These calculated values have been blurred a little, so none is exact.

Approximate r2SCAN meta-GGA predicts the segregation energy at the deepest site for Cl dissolved in Ti at 800 K to be about -0.38 eV.
Within the approximate HSE06 hybrid DFT approximation, the metastable transition level below conduction band (-2/-3) for the N_O–V_Al center in rhombohedral lanthanum aluminium oxide (R-3c) takes the value about 3.8 eV.
The predicted work of separation for a ScAlN2 (100) [wurtzite (11-20)]/CdTe (110) junction, using approximate r2SCAN+rVV10, is about 0.72 J/m².
Turning to the S_Si defect at film site 1 of Si/a-Ti0.50Si0.50 interface sample 1 (coordination environment: 4 Ti, 1 Si), the approximate r2SCAN (VASP, relaxed, force limit: 0.015, k points: 4) segregation energy from the bulk amounts to about -2.7 eV.
Modelling interstitial Ta (Ta_i) diffusion in wurtzite gallium mononitride (P6_3mc, q=+2, unpaired electrons: 1) with approximate r2SCAN meta-GGA, one finds that the upper bound on the migration barrier (in all three dimensions) is 1.59 eV.
The approximate HSE06 hybrid DFT functional places the metastable transition level below conduction band (0/-1) for the F_O–O_i center in β-gallium sesquioxide (remark: F_O–O_i(0) has rearranged away from the named sites; F_O–O_i(-1) has rearranged away from the named sites) at about 2.54 eV.
The binding energy (positive if they attract) (between neutral defects) obtained with approximate HSE06 hybrid DFT for the As_Si–P_Ge center in zinc-blende SiGe (an ordered alloy) (remark: As_Si–P_Ge can rearrange into a lower defect) is about 0.8 eV.
The binding energy (positive if they attract) (between neutral defects) that approximate HSE06 hybrid DFT assigns to Al on La's site next to N on O's site in hexagonal La2O3 (P-3m1) is 0.58 eV.
For the migration barrier (within the (0 0 1) plane) for interstitial Li (Li_i) diffusion in bulk 2H-tungsten(IV) sulfide (P6_3/mmc, q=+1), the approximate HSE06 hybrid DFT value is about 1.2 eV.
The value we adopt for the approximate r2SCAN+rVV10 with HSE06 band edges valence offset (film less substrate) of Ga2AsP (001) [zincblende (100)] covered by CaO (100) is about -3.1 eV.
